Compound, Symmetry, Functional, Result
MgF3, C2/c, ML-r2SCAN+U, mean acoustic wave velocity 3.58 km s⁻¹
TaCoZn5, No. 123, ML-r2SCAN, perceptual lightness L* 75.6